Estimates from a network trained on simulations for known or invented materials (not first-principles results):

We ran ML-r2SCAN on Ba$_{2}$LaPd$_{9}$ (#166) and found that its ε$_{2}$ at 1.25 eV excluding the intraband (Drude) term is 27.0.